Compound, Symmetry, Case, Method, Remark, Result
HfTiO4, I41/a, -, ML-HSE, -, predicted E_gap 4.96 eV
Ga3AsTeSe2, "Cm, No. 8", (001) surface, ML-r²SCAN, -, γ_surf 0.48 J m-2
Ni3Si (100) contact to La2SiO5 (010), -, -, ML-r²SCAN+rVV10 with HSE06 band edges, this method failed a lab check, n-type Schottky barrier height 2.68 eV
VRh3 (110) contact to Sr3V2O8 (01-12), -, -, ML-r²SCAN+rVV10 with HSE06 band edges, this method failed a lab check, n-type Schottky barrier height 1.00 eV